Output of a DFT surrogate for possibly hypothetical materials.

With ML-r²SCAN, we obtain for AlLaCaO4 in I4mm a r2SCAN electronic dielectric constant of 3.99.
Calculations on Ca2SeS in P3m1 with ML-HSE06 yield an electronic contribution to the dielectric constant of 4.27.
Calculations on Na3Hg3H4C8Br15 in Pbam with ML-r2SCAN+rVV10 and PBEsol+U yield an electronic contribution to the dielectric constant of 3.72.
With ML-r2SCAN+U and HSE06, we obtain for Mn8Y7SiTe8O48 in P2_1/m an electronic contribution to the dielectric constant of 4.05.
Calculations on SnZn2Na4GeS8 in P1 with ML-r2SCAN and r2SCAN+rVV10 yield an electronic contribution to the dielectric constant of 4.29.
With ML-r²SCAN, we obtain for PbNd2Si2S8 in Cc an electronic contribution to the dielectric constant of 6.05.
Calculations on InAlSrPo2S2 in P4/nbm with ML-HSE06 yield an electronic contribution to the dielectric constant of 7.30.
With ML-r2SCAN+U and HSE06, we obtain for CoSr2Si2O7 in P-42_1m an electronic contribution to the dielectric constant of 2.81.
Calculations on scandium(III) sulfide in C2/m with ML-HSE06 yield an electronic contribution to the dielectric constant of 6.52.
Calculations on Ca4Sc2Ga2Te2PbO17 in P1 with ML-r²SCAN yield a r2SCAN electronic dielectric constant of 4.29.
With ML-HSE06, on the structure from r2SCAN+U, we obtain for MnLiF3 in Pnma an electronic contribution to the dielectric constant of 2.21.
Calculations on PaScSr2O6 in P2_1/c with ML-r²SCAN yield a r2SCAN electronic dielectric constant of 4.05.